Formula & Symmetry & Functional & Absorption threshold for vertical transitions at α = 1 μm⁻¹ [eV] \\
\hline
P14H10BrNO3S & P-1 & ML-r2SCAN+rVV10 shifted to the HSE06 gap & 3.37 \\